{"compound": "orthorhombic Er2PdPt5", "space_group": "Pbam", "method": "ML-r²SCAN", "spectral position of the reflectivity minimum [nm]": 690}
{"compound": "orthorhombic AuLaSSrTe2", "space_group": "Cmcm", "method": "ML-r2SCAN+rVV10", "band gap pressure coefficient [meV/GPa]": -41}
{"compound": "monoclinic LaTaO4 (100) grown on antifluorite K2S (110)", "method": "ML-r2SCAN+rVV10", "dipole potential step across the interface [eV]": 0.55}
{"compound": "tetragonal PdSi2SnSr", "space_group": "I-4m2", "method": "ML-r²SCAN", "reflectance (λ = 633 nm) [%]": 50.5}